ML-r2SCAN+rVV10 predicts that a-Sc84N16 (2.386 g/cc) (remark: a learned potential made the glass) has a modulus of elasticity in tension of 80 GPa.
ML-HSE06+SOC predicts that the interface of Si with SiGe (Ge content 28.125%) grown on Si0.8125Ge0.1875(110) (remark: this method failed a lab check) has a VBO (first layer − the second layer) of -0.22 eV.
ML-r2SCAN with HSE06 band edges predicts that Zr3Co on AlN(0001) (remark: this method failed a lab check) has a ΦBn of 2.74 eV.
ML-RPBE gives a (10-10)-oriented surface of Ga1 Sc2 Te1 in No. 194 a DFT (RPBE) adsorption energy for H* of -0.37 eV.
ML-r2SCAN+rVV10 predicts that a (103)-oriented surface of As1 Ba1 Mn2 P1 in No. 107 (from the bulk band edges) has a VBM depth below vacuum of 3.64 eV.
ML-r2SCAN with hybrid band edges gives a-Sr0.6Ca0.4O on a 1L-WS2 substrate (remark: a learned potential made the glass; this method failed a lab check) a conduction band offset (insulator minus the semiconductor) of 2.73 eV.
ML-HSE06+SOC predicts that the interface of SiGe (Ge content 62.5%) with ZnCdS (Zn content 56.25%) grown on InP(001) (remark: this method failed a lab check) has a VBO (first layer − the second layer) of 1.64 eV.
ML-r2SCAN meta-GGA predicts that Li2 Np1 O6 Sc1 in No. 146 has a predicted energy band gap of 1.34 eV.
ML-HSE06 hybrid DFT predicts that Al2 Ga3 N5 in No. 2 has a formation enthalpy of -0.90 eV/atom.
ML-r2SCAN meta-GGA gives a (112)-oriented surface of Bi1 C1 Sc4 Si1 in No. 63 a WF of 3.25 eV.
ML-r2SCAN meta-GGA predicts that HoRhCu in Pnma has a ρ(300 K) of 23.5 uOhm cm.
ML-r2SCAN meta-GGA gives the Cu–Ga2AsP (001) interface an interfacial energy of 1.15 J/m^2.
ML-r2SCAN+rVV10 predicts that amorphous Ta49Zn28Ge23 oxide (remark: a learned potential made the glass) has a modulus of elasticity in tension of 86 GPa.
ML-r2SCAN+rVV10 gives TiAlN2 (110) [P4/mmm] [rock salt (100)]/AlTi4N3 (0001) [P63/mmc] (remark: this method failed a lab check) a work of interfacial separation of 3.26 J/m^2.
ML-r2SCAN+rVV10 predicts that O5 Sn2 Zn1 in No. 63 has a B0 of 161 GPa.
ML-r2SCAN+rVV10 predicts that a-S56Ag44 (remark: a learned potential made the glass) has a modulus of elasticity in tension of 35.5 GPa.
ML-r2SCAN+rVV10 with HSE06 band edges predicts that a Mg_In center in beta-NaFeO2-type LiInSe2 (remark: further charges may be stable) has a transition level ε(-/0) measured from the VBM of 0.50 eV.
ML-r2SCAN meta-GGA gives Y9Mg12Cr12Ga6Ni2 in P31m a formation enthalpy of -0.15 eV/atom.
ML-r2SCAN meta-GGA gives In1 P1 Te1 Zn1 in No. 31 (temperature: 300) a lattice contribution to the thermal conductivity at room temperature (directional average, single isotope per element, r2SCAN + BTE) of 14.8 W/m·K.
ML-HSE06 hybrid DFT predicts that Ba1 F6 Mg1 V1 in No. 4 has a predicted energy band gap of 3.77 eV.
ML-r2SCAN+rVV10 gives KrF2 (101) [I4/mmm]/MoSe2 (0001) [P63/mmc] (remark: this method failed a lab check) a work of interfacial separation of 0.23 J/m^2.
ML-r2SCAN meta-GGA gives Co2 Mg2 Si1 in No. 127 an unscreened plasma frequency of 2.46 eV.
ML-r2SCAN meta-GGA predicts that a (101)-oriented surface of La1 Mn1 Si3 in No. 107 has a WF of 3.02 eV.
ML-r2SCAN meta-GGA gives C12 La21 Mn8 Sn7 in No. 225 an unscreened plasma frequency of 1.13 eV.
ML-r2SCAN+rVV10 predicts that H4 Mg1 Na2 in No. 91 has a formation enthalpy of -0.29 eV/atom.
ML-HSE06+SOC predicts that In0.5Ga0.5As/In0.8125Al0.0625Ga0.125As on Zn0.9375Mg0.0625Te(110) (remark: this method failed a lab check) has a VBO (first layer − the second layer) of 0.10 eV.
ML-r2SCAN meta-GGA gives a (0001)-oriented surface of Ce2 Ga6 O3 Th1 in No. 166 a DFT-r2SCAN adsorption energy of atomic nitrogen of -0.85 eV.
ML-r2SCAN+rVV10 gives ThNiSn (110) [F-43m]/GdGaO3 (001) [Pnma] (remark: this method failed a lab check) a work of interfacial separation of 2.04 J/m^2.
ML-r2SCAN meta-GGA gives a (111)-oriented surface of Sb4 Y2 Zn1 in No. 115 a surface energy σ of 0.69 J/m^2.
ML-r2SCAN meta-GGA predicts that Ag3 Au2 Ga4 Sc2 in No. 44 has an unscreened plasma frequency of 3.99 eV.
ML-HSE06 hybrid DFT predicts that C1 O1 Zn4 in No. 1 has a predicted energy band gap of 0.00 eV.
ML-HSE06 hybrid DFT predicts that Mg5 O9 Zn4 in No. 36 has a static εr of 6.9.